formula	space group	theory	electron density of states mass [m_e]
Mg4B6O12S	I-43m	ML-r2SCAN	0.49
Li₂Mo₂O₇ (lithium molybdenum oxide)	Cmce	ML-r2SCAN	8.6
Cu₂CaO₄ (copper calcium oxide)	Pbcm	ML-r2SCAN	2.9
Li₂CeMgTe₃O₁₁	Pm	ML-r2SCAN+rVV10	4.3
FrZr(CO3)2	C2/c	ML-r2SCAN	3.0
MgCrO₄ (magnesium chromium oxide)	Imma	ML-r2SCAN+rVV10	6.6
Sn₂GeRuS₄	P1	ML-r2SCAN	1.04
KRb6MgAg4Bi4	Pm	ML-r2SCAN+rVV10	0.30